Estimated by a model fitted to DFT

We ran estimated r2SCAN+rVV10 on Fm-3m CdO(100) on I4/mmm Sr2ZnN2(110) and found that its work of interfacial separation is 1.35 J m-2.
When titanium aluminide (001) deposited on BaNbO3(100) is calculated with estimated r2SCAN+rVV10, the work of interfacial separation is 4.18 J m-2.
When VFeSb(110) deposited on barium calcium tungstate (112) is calculated with estimated r2SCAN+rVV10, the work of interfacial separation is 1.94 J m-2.
We ran estimated r2SCAN+rVV10 on β-W(110) deposited on NbPd3(101) and found that its work of interfacial separation is 5.74 J m-2.
When I41/amd NbBO4(110) on C2/m MnPS3(001) is calculated with estimated r2SCAN+rVV10, the work of interfacial separation is 0.21 J m-2.
When the niobium nitride (001)–cerium(111) interface is calculated with estimated r2SCAN+rVV10 (remark: this method has passed no lab check, and failed one on pairs that react), the work of separation (WoS) is 2.56 J m-2.
We ran estimated r2SCAN+rVV10 on R-3m Sr3V2O8(0001) on Cmce KO(111) and found that its work of interfacial separation is 0.64 J m-2.
When P21/m MoTe2(001) on R-3m RbHoO2(10-11) is calculated with estimated r2SCAN+rVV10 (remark: this method failed a lab check: work of separation), the work of interfacial separation is 0.36 J m-2.
We ran estimated r2SCAN+rVV10 on the Al-terminated titanium aluminum carbide 312 (0001)–strontium(001) interface (remark: this method has passed no lab check, and failed one on pairs that react) and found that its work of separation (WoS) is 1.38 J m-2.
We ran estimated r2SCAN+rVV10 on germanium(100) deposited on strontium hafnate (001) and found that its work of interfacial separation is 1.29 J m-2.
We ran estimated r2SCAN+rVV10 on tin tungstate (010) deposited on zinc germanium nitride (010) and found that its work of interfacial separation is 1.1 J m-2.
We ran estimated r2SCAN+rVV10 on TiN(001) on Bi2O3(010) (bismite structure) (remark: this method failed a lab check: a work of adhesion's change between two substrates) and found that its work of separation (WoS) is 0.85 J m-2.
When Hf3Si2(111) deposited on magnesium sulfide (100) is calculated with estimated r2SCAN+rVV10 (remark: this method failed a lab check: work of separation), the work of interfacial separation is 1.1 J m-2.
We ran estimated r2SCAN+rVV10 on P21212 Pd7Se4(010) on I4/mmm Ba2ZrS4(001) (remark: this method failed a lab check: work of separation) and found that its work of interfacial separation is 1.04 J m-2.
When hexagonal niobium nitride (10-10) deposited on praseodymium bromide (10-11) is calculated with estimated r2SCAN+rVV10 (remark: this method failed a lab check: work of separation), the work of interfacial separation is 0.28 J m-2.
When Tl(0001) on Mo-ended Mo3Si(001) (A15 structure) is calculated with estimated r2SCAN+rVV10 (remark: this method has passed no lab check, and failed one on pairs that react), the work of separation (WoS) is 1.87 J m-2.
We ran estimated r2SCAN+rVV10 on Fd-3m SrPd2(110) on I4/m Ga2Te5(101) (remark: this method failed a lab check: work of separation) and found that its work of interfacial separation is 1.96 J m-2.
We ran estimated r2SCAN+rVV10 on P6422 TaSi2(10-10) on P63/mmc Ti3SiC2(0001) and found that its work of interfacial separation is 4.15 J m-2.
When Im-3m Ta(110) on P6/mmm TaB2(10-11) is calculated with estimated r2SCAN+rVV10, the work of interfacial separation is 4.49 J m-2.
We ran estimated r2SCAN+rVV10 on P63/mmc NbSe2(0001) on C2/m MgV2O6(001) (remark: this method failed a lab check: work of separation) and found that its work of interfacial separation is 0.28 J m-2.
When Ag2GeS3(100) deposited on Cs2HgO2(110) is calculated with estimated r2SCAN+rVV10, the work of interfacial separation is 0.47 J m-2.
We ran estimated r2SCAN+rVV10 on Mo3B2(110) deposited on trinickel silicide (110) and found that its work of interfacial separation is 5.48 J m-2.
We ran estimated r2SCAN+rVV10 on platinum(100) deposited on SrAgP(10-12) (remark: this method failed a lab check: work of separation) and found that its work of interfacial separation is 3.03 J m-2.
We ran estimated r2SCAN+rVV10 on LaPd3(100) deposited on cubic copper(I) iodide (100) (remark: this method failed a lab check: work of separation) and found that its work of interfacial separation is 1.5 J m-2.